Output of a DFT surrogate for materials that may not exist (not calculations)

With ML-r²SCAN+rVV10, we obtain for monolayer InSe on Os(0001) a W_ad (unrelaxed) of 2.1 J/m^2. With ML-r²SCAN+rVV10, we obtain for monolayer GeSe supported on Au (110) a W_ad (unrelaxed) of 1.1 J/m^2. With ML-r²SCAN+rVV10, we obtain for monolayer Sb2Te3 supported on IrO2 (110) a W_ad (unrelaxed) of 1.4 J/m^2. Calculations on monolayer WSSe (S side down) supported on PtTe2 with ML-r²SCAN+rVV10 yield a W_ad (unrelaxed) of 0.3 J/m^2. Calculations on monolayer SnS2 supported on NiTe2 with ML-r²SCAN+rVV10 yield a W_ad (unrelaxed) of 0.3 J/m^2. With ML-r²SCAN+rVV10, we obtain for monolayer PbI2 on Pd(111) a W_ad (unrelaxed) of 1.1 J/m^2. Calculations on monolayer ZrSe2 on TiSe2 with ML-r²SCAN+rVV10 yield a W_ad (unrelaxed) of 0.3 J/m^2. Calculations on monolayer SnS2 supported on graphite with ML-r²SCAN+rVV10 yield a W_ad (unrelaxed) of 0.3 J/m^2. Calculations on monolayer PbI2 supported on ZrN (100) with ML-r²SCAN+rVV10 yield a W_ad (unrelaxed) of 1.5 J/m^2. Calculations on monolayer WS2 supported on Cd (10-10) with ML-r²SCAN+rVV10 yield a W_ad (unrelaxed) of 0.4 J/m^2. Calculations on monolayer Sb2Te3 supported on Os (0001) with ML-r²SCAN+rVV10 yield a W_ad (unrelaxed) of 2.0 J/m^2. Calculations on monolayer MoSi2N4 supported on Rh (100) with ML-r²SCAN+rVV10 yield a W_ad (unrelaxed) of 0.6 J/m^2.